BaSrMnTe3 in Cmcm by ML-r²SCAN+rVV10 and PBEsol+U -> static dielectric constant 12.1
AlP$_{0.25}$As$_{0.75}$/In$_{0.3125}$Al$_{0.5}$Ga$_{0.1875}$P heterostructure, strained to Ge (110) by ML-HSE06 + spin-orbit coupling (remark: this method failed a lab check) -> electron barrier from the first layer into the second 0.11 eV
orthorhombic intermetallic ErYAl in Pnma, #62 by ML-r²SCAN, quasi-harmonic to first order -> mean linear thermal expansion at 300 K by r2SCAN 10.4 10⁻⁶/K
rhombohedral Ca$_4$Si$_6$NiAu$_3$ in R3m, #160 by ML-r2SCAN -> plasma frequency 3.98 eV
monoclinic Na$_2$Lu$_4$Si$_9$ON$_{16}$ in Cm, #8, 300 K by ML-r2SCAN -> isotopically pure lattice thermal conductivity 6.7 W/(m K)
Re(0001)/Nb$_2$C(0001) interface by ML-r²SCAN+rVV10 (remark: this method failed a lab check) -> work of separation 5.64 J/m²
largely disordered BeTa in contact with a-HfO$_2$ by ML-r2SCAN (remark: a learned potential made the glass; this method failed a lab check) -> effective work function 3.69 eV
SnWO4 in P-1 by ML-r²SCAN and r²SCAN+rVV10 -> electronic permittivity 5.51
Rb2Pt3SnSe6 in P-3m1 by ML-HSE06 -> predicted band gap 1.80 eV
HfNi in contact with a-HfO$_2$ by ML-r2SCAN (remark: a learned potential made the glass) -> unrelaxed work of separation 3.53 J/m²
Nb–Ti–Hf–O glass (24 at.% Nb, 2.9 at.% Ti, 2.3 at.% Hf and 70.7 at.% O) by ML-r²SCAN+rVV10 (remark: a learned potential made the glass) -> formation energy -2.95 eV/atom
GaP0.1875Sb0.8125/In0.6875Al0.3125As0.875Sb0.125 on In0.25Al0.75P(001) by ML-HSE06 + spin-orbit coupling (remark: this method failed a lab check) -> electron barrier from the first layer into the second -0.33 eV